ML-r²SCAN gives IrIn2Cu9 (space group P4/mmm, no. 123) a maximum integrated spin magnetization within an atomic sphere of 0.45 μB. ML-r²SCAN gives CrMo5Au6 (space group Immm, no. 71) a maximum integrated spin magnetization within an atomic sphere of 3.25 μB. ML-r²SCAN predicts that Gd10VCa5 (space group I422) has a maximum integrated spin magnetization within an atomic sphere of 7.02 μB. ML-r2SCAN+U predicts that Co5FeHf4O15 (space group C2/m) has a maximum integrated spin magnetization within an atomic sphere of 3.63 μB. ML-r²SCAN predicts that W2MnGe3 (space group R-3m) has a maximum integrated spin magnetization within an atomic sphere of 2.94 μB. ML-r²SCAN gives RbLa9Mn4O24 (space group I4/m, no. 87) a maximum integrated spin magnetization within an atomic sphere of 2.15 μB. ML-r²SCAN predicts that MnRu3 (space group P63/mmc, no. 194) has a maximum integrated spin magnetization within an atomic sphere of 3.28 μB. ML-r²SCAN gives Li3Ca2UO6 (space group P21/c) a maximum integrated spin magnetization within an atomic sphere of 0.87 μB. ML-r²SCAN gives Y4MnGa12 (space group Im-3m, no. 229) a maximum integrated spin magnetization within an atomic sphere of 3.25 μB. ML-r²SCAN predicts that MoNi6Ir (space group P4/mmm, no. 123) has a maximum integrated spin magnetization within an atomic sphere of 0.57 μB. ML-r²SCAN predicts that CoPd4Ag (space group P4/mmm, no. 123) has a maximum integrated spin magnetization within an atomic sphere of 2.36 μB. ML-r2SCAN+U gives Ba4Pr2Cu6O13 (space group Fmmm) (remark: 4f moments left out) a maximum integrated spin magnetization within an atomic sphere of 0.56 μB. ML-r²SCAN gives HfTiCuPb2Au (space group P3m1) a maximum integrated spin magnetization within an atomic sphere of 0.66 μB. ML-r2SCAN+U gives Lu2MgNiO6 (space group P21/c, no. 14) a maximum integrated spin magnetization within an atomic sphere of 1.30 μB. ML-r²SCAN gives Cu8IrPt8Au2 (space group C2/m) a maximum integrated spin magnetization within an atomic sphere of 0.48 μB. ML-r²SCAN gives Fe2MnSr3 (space group P63/mmc) a maximum integrated spin magnetization within an atomic sphere of 3.27 μB. ML-r2SCAN+U+rVV10 predicts that V(O2)F2 (space group P-1, no. 2) has a maximum integrated spin magnetization within an atomic sphere of 0.73 μB. ML-r2SCAN+rVV10 predicts that C6H14Br2MnN2O4 (space group P21, no. 4) has a maximum integrated spin magnetization within an atomic sphere of 4.25 μB. ML-r²SCAN gives TaAl4Mn5 (space group P4/mmm, no. 123) a maximum integrated spin magnetization within an atomic sphere of 3.27 μB. ML-r²SCAN predicts that Ag2CrGe3S8 (space group R-3m, no. 166) has a maximum integrated spin magnetization within an atomic sphere of 2.78 μB. ML-r2SCAN+U predicts that LiCeCl4 (space group Imma) has a maximum integrated spin magnetization within an atomic sphere of 1.04 μB. ML-r²SCAN predicts that Ni3Sn10Ge5 (space group Im-3m) has a maximum integrated spin magnetization within an atomic sphere of 0.39 μB. ML-r²SCAN predicts that CeAsTe (space group Pnma, no. 62) has a maximum integrated spin magnetization within an atomic sphere of 0.96 μB. ML-r2SCAN+U gives Ni4GeO6 (space group Pmma) a maximum integrated spin magnetization within an atomic sphere of 1.72 μB. ML-r²SCAN gives HfTiMn (space group Imma, no. 74) a maximum integrated spin magnetization within an atomic sphere of 3.11 μB. ML-r²SCAN predicts that AgMgRu (space group Cmcm, no. 63) has a maximum integrated spin magnetization within an atomic sphere of 0.58 μB. ML-r²SCAN gives CaCoNiIn (space group F-43m, no. 216) a maximum integrated spin magnetization within an atomic sphere of 1.68 μB. ML-r2SCAN+U predicts that RaMn4F12 (space group I4/mmm, no. 139) has a maximum integrated spin magnetization within an atomic sphere of 3.96 μB. ML-r²SCAN predicts that Sr9Li6Ru3O25 (space group P1, no. 1) has a maximum integrated spin magnetization within an atomic sphere of 1.05 μB. ML-r²SCAN gives MnCrON (space group P4/mmm, no. 123) a maximum integrated spin magnetization within an atomic sphere of 3.62 μB. ML-r²SCAN predicts that Na2Sr14Co7Ni7N8 (space group P31m) has a maximum integrated spin magnetization within an atomic sphere of 1.65 μB. ML-r²SCAN predicts that Sm2Co2Ga (space group Immm, no. 71) (remark: 4f moments left out) has a maximum integrated spin magnetization within an atomic sphere of 1.41 μB.